# Surrogate-model predictions for real and hypothetical materials (not calculations)

an ML model of a dielectric-dependent hybrid+SOC gives the β-Al2O3/β-Al0.5In0.25Ga1.25O3 heterojunction, (010) orientation, at the in-plane lattice constant of β-Ga2O3 (remark: this method failed a lab check) a conduction band lineup (β-Al0.5In0.25Ga1.25O3 measured from β-Al2O3) of -1.77 eV.
ML-r2SCAN predicts that CaY2Po4 in C2/m has an electron effective mass of 0.44 m_0.
ML-HSE06 predicts that the (001) surface plane of Sc3BO6 in No. 62 (from the bulk band edges) has a valence band maximum below the vacuum level of 7.72 eV.
ML-r2SCAN+rVV10 gives a-Zr25Hf4.7Si3.7O66.7 (remark: a learned potential made the glass) a Young's modulus E of 133 GPa.
ML-r2SCAN gives CsCoF3 in C2/m (remark: without LO-TO splitting) a highest phonon wavenumber at q = 0 (without LO–TO splitting) of 451 1/cm.
ML-PBEsol predicts that Ni2C in No. 123 has a resistivity ρ at 300 K of 13.2 μΩ·cm.
ML-r2SCAN with HSE06's shift gives amorphous Ti81Sr19 oxide (remark: a learned potential made the glass; this method failed a lab check) a predicted Tauc gap of 4.18 eV.
ML-r2SCAN+rVV10 gives a-Zr22.2Hf6.8Al5.1O65.8 (remark: a learned potential made the glass) a Young's modulus E of 144 GPa.
ML-r2SCAN with HSE06 band edges gives the interface between Co2Si and Si (100), with Li segregation (remark: this method failed a lab check) a Schottky barrier height for electrons of 0.51 eV.
ML-LDA gives the (211) surface plane of Zr6AuGa in No. 200 a workfunction of 3.85 eV.
ML-r2SCAN predicts that Au alloyed with Tl (T = 550 K) has a free energy of grain boundary segregation of -0.39 eV.
ML-r2SCAN gives Ir4Si5 in P21/m a resistivity ρ at 300 K of 29.4 μΩ·cm.
ML-r2SCAN predicts that Y4CoO7 in No. 12 (remark: without LO-TO splitting) has a highest phonon wavenumber at q = 0 (without LO–TO splitting) of 638 1/cm.
ML-r2SCAN+rVV10 predicts that P-3m1 Ag2BaS2 (0001) with a Pm-3m RuAl (111) overlayer (remark: this method failed a lab check) has a work of separation of 2.27 J/m².
ML-r2SCAN gives the interchange of one Pd atom and one Y atom in Y4PdOSe6 in No. 186 (charge: 0) a swap energy ΔE_swap for two nearby atoms of 2.18 eV.
ML-r2SCAN+rVV10 predicts that the Ag (100)/1L-PtSe2 contact has a rigid work of separation of 0.91 J/m².
an ML model of the study of a defect (r2SCAN, against HSE06's band edges) gives interstitial Na in Ga2Al4O9 in P-3c1 (remark: further charges may be stable) a ΔEf of the defect at midgap under optimal growth conditions for its formation of 3.74 eV.
ML-r2SCAN predicts that Sr2FeMo3 in No. 44 has a Drude plasma frequency of 2.73 eV.
ML-r2SCAN predicts that (P,Be)Ox-inserted amorphous SiO2/HfO2 (inserted cations: 75% P, 25% Be) (remark: a learned potential made the glass; this method failed a lab check; the HfO2 is largely crystalline) has a threshold voltage shift ΔVth of -0.312 V.
ML-r2SCAN+rVV10 predicts that a-Ca20.4Si11.9Al4.5Ti4.1O59.1 (remark: a learned potential made the glass) has a ρ of 2.94 g cm⁻³.
ML-HSE06 gives the (210) surface plane of gadolinium aluminate (GdAlO3) in No. 62 (from the bulk band edges) a valence band maximum below the vacuum level of 7.91 eV.
ML-r2SCAN predicts that the (010) surface plane of Cs2Bi2V2MoO12 in No. 15 has a valence band maximum below the vacuum level of 5.92 eV.
ML-r2SCAN+rVV10 predicts that a film of Cr (110) on LiCl (110) (remark: this method failed a lab check) has a work of separation of 0.81 J/m².
ML-r2SCAN+rVV10 predicts that the In (101)/1L-HfSe2 contact has a rigid work of separation of 0.48 J/m².